# Predictions of a model fitted to DFT for real and hypothetical materials

Crystal	Symmetry	Method	Result
Ca₃SiO (001) (Pnma)/CsS (010) (Immm) heterojunction	-	ML-r2SCAN+rVV10 with HSE06 band edges	hole barrier from Ca₃SiO into CsS 2.22 eV
BaIn₂Nb	P4/mmm, #123	ML-r2SCAN meta-GGA	plasma energy ħω_p 3.83 eV